Properties predicted by machine learning for materials that may not exist (not simulated directly)

Calculations on Ho$_3$O$_4$I (Cmcm, #63) with ML-r2SCAN yield a mean electron mass of 0.46 electron masses.